Approximate values from a learned model

ML-RPBE gives the (10-10) surface of La3MoO6Cl3 in P63/m a RPBE adsorption energy of CO of -0.07 eV.
ML-r2SCAN with HSE06 band edges predicts that a H interstitial defect (H_i) in tetragonal LuVO4 in I41/amd (under the most favorable growth conditions for the defect) (remark: further charges may be stable) has a formation energy (E_F = E_g/2) of 0.19 eV.
ML-r2SCAN+rVV10 with HSE06 band edges predicts that the RhTe2–single-layer ZrNCl interface (remark: this method failed a lab check) has a φ_Bn of 0.50 eV.
ML-r2SCAN+D4 gives Nd3GaC3 in Pmma a bulk modulus K of 78 GPa.
ML-r2SCAN+rVV10 predicts that monolayer TiS3 on Rh(110) has an unrelaxed interfacial cleavage energy of 3.07 J/m^2.
ML-r2SCAN+rVV10 with HSE06 band edges predicts that Zn(0001) on Ga2O3(01−12) (corundum structure) has a φ_Bn of 0.91 eV.
ML-r2SCAN predicts that tetragonal Sr2ScAgS2O9 in I4mm has a predicted electronic band gap of 2.85 eV.
ML-r2SCAN predicts that Gd24Ga8O47 in Pm has a shear elastic modulus of 60 GPa.